# A fitted model's guesses for known or invented materials (not first-principles results)

compound & symmetry & method & result \\
\hline
Ba2CoRuO6 & Fm-3m & ML-r2SCAN meta-GGA & hole effective mass 3.2 m₀ \\
Au1 Ga7 La2(001) surface & P4mm, No. 99 & ML-r2SCAN meta-GGA & surface energy 1.0 J m⁻² \\